Estimated by a model fitted to DFT

SiO2(100) [P4_12_12] deposited on cubic RbBr(110) was studied in surrogate r2SCAN+rVV10, where its ideal work of separation equals 1.57 J/m².

aragonite-type LaBO3(100) deposited on trigonal MgAl2C2(10-11) was studied in surrogate r2SCAN+rVV10, where its ideal work of separation equals 1.27 J/m².

Within surrogate r2SCAN+rVV10, orthorhombic YGe3(010) deposited on rock-salt HoS(100) is found to have an ideal work of separation of 2.26 J/m².

P4/mmm FePd(001) on P63/mmc Ti3SiC2(10-12) was studied in surrogate r2SCAN+rVV10, where its ideal work of separation equals 4.33 J/m².

Within surrogate r2SCAN+rVV10, tetragonal WSi2(101) deposited on rock-salt CdO(100) (remark: this method failed a lab check: work of separation) is found to have an ideal work of separation of 1.85 J/m².

tetragonal CoSn2(101) deposited on monoclinic As2Se3(010) was studied in surrogate r2SCAN+rVV10 (remark: this method failed a lab check: work of separation), where its ideal work of separation equals 0.41 J/m².

Within surrogate r2SCAN+rVV10, tetragonal Ca4Sb2O(001) deposited on hexagonal LaBr3(11-20) is found to have an ideal work of separation of 0.33 J/m².

Im-3m V(111) on P63/mmc ZrNi3(10-10) was studied in surrogate r2SCAN+rVV10, where its ideal work of separation equals 4.74 J/m².

Within surrogate r2SCAN+rVV10, tetragonal CoPt(001) deposited on tetragonal AgIn5Se8(001) (remark: this method failed a lab check: work of separation) is found to have an ideal work of separation of 2.25 J/m².

Within surrogate r2SCAN+rVV10, orthorhombic Mo2C(101) deposited on β-W(111) is found to have an ideal work of separation of 6.05 J/m².

antifluorite Na2Te(111) deposited on trigonal MgAl2C2(0001) was studied in surrogate r2SCAN+rVV10, where its ideal work of separation equals 0.41 J/m².

cubic YB12(111) deposited on trigonal ZrTe2(0001) was studied in surrogate r2SCAN+rVV10, where its ideal work of separation equals 0.45 J/m².

Within surrogate r2SCAN+rVV10, Cmcm ScGe(010) on Fm-3m HgPo(100) is found to have an ideal work of separation of 1.44 J/m².

Within surrogate r2SCAN+rVV10, tetragonal Ti4O5(101) deposited on SiC(110) [F-43m] (remark: this method failed a lab check: work of separation) is found to have an ideal work of separation of 3.85 J/m².

Within surrogate r2SCAN+rVV10, orthorhombic FeAl6(001) deposited on hexagonal Re(0001) is found to have an ideal work of separation of 4.36 J/m².

monoclinic TaON(11-1) deposited on cubic PbTe(100) was studied in surrogate r2SCAN+rVV10, where its ideal work of separation equals 0.58 J/m².

Within surrogate r2SCAN+rVV10, hexagonal Ti2InN(0001) deposited on cubic Cu3TaSe4(110) (remark: this method failed a lab check: work of separation) is found to have an ideal work of separation of 2.01 J/m².

tetragonal Bi2O2Se(103) deposited on trigonal Ge2Sb2Te5(0001) was studied in surrogate r2SCAN+rVV10, where its ideal work of separation equals 0.37 J/m².

Within surrogate r2SCAN+rVV10, rhombohedral GeTe(11-20) deposited on orthorhombic LaYO3(100) is found to have an ideal work of separation of 1.06 J/m².

Within surrogate r2SCAN+rVV10, rhombohedral LiPb(11-20) deposited on hexagonal ScB2(10-11) is found to have an ideal work of separation of 1.68 J/m².

tetragonal TiAl3(101) deposited on hexagonal Mg(0001) was studied in surrogate r2SCAN+rVV10, where its ideal work of separation equals 1.96 J/m².

Within surrogate r2SCAN+rVV10, rock-salt ThSe(100) deposited on hexagonal SrP(10-10) (remark: this method failed a lab check: work of separation) is found to have an ideal work of separation of 0.97 J/m².

monoclinic AlNbO4(20-1) deposited on cubic LiBr(100) was studied in surrogate r2SCAN+rVV10, where its ideal work of separation equals 0.57 J/m².

orthorhombic PdGe(101) deposited on kagome CoSn(10-10) was studied in surrogate r2SCAN+rVV10, where its ideal work of separation equals 2.65 J/m².

Within surrogate r2SCAN+rVV10, B2 HoMg(100) deposited on tetragonal Mo5Ge3(110) is found to have an ideal work of separation of 3.25 J/m².

Within surrogate r2SCAN+rVV10, I4/m Nb4N5(001) on Fm-3m CaTe(100) (remark: this method failed a lab check: work of separation) is found to have an ideal work of separation of 0.73 J/m².

I4/mmm TiH2(101) on Fm-3m Ac(111) was studied in surrogate r2SCAN+rVV10, where its ideal work of separation equals 1.62 J/m².

monoclinic Ni3Sn4(001) deposited on cubic CdTe(100) was studied in surrogate r2SCAN+rVV10 (remark: this method failed a lab check: work of separation), where its ideal work of separation equals 0.65 J/m².

cubic SrPd2(100) deposited on orthorhombic Ir2Si(010) was studied in surrogate r2SCAN+rVV10, where its ideal work of separation equals 2.9 J/m².

C2/m Pt3Si(10-1) on Pm-3m KMgF3(110) was studied in surrogate r2SCAN+rVV10 (remark: this method failed a lab check: work of separation), where its ideal work of separation equals 0.73 J/m².

tetragonal CuAu(110) deposited on tetragonal Hf2Ge(211) was studied in surrogate r2SCAN+rVV10, where its ideal work of separation equals 3.26 J/m².

Pa-3 PdSb2(111) on R-3c Al2O3(01-12) was studied in surrogate r2SCAN+rVV10 (remark: this method failed a lab check: work of separation), where its ideal work of separation equals 0.91 J/m².